{"compound": "Al2Pt6Au", "space_group": "C2/m", "method": "ML-DFT-r2SCAN", "volume [Å³ per atom]": 15.2}
{"compound": "monoclinic LiInHfTe4", "space_group": "C2/m, No. 12", "method": "ML-r2SCAN+rVV10", "volume [Å³ per atom]": 30.7}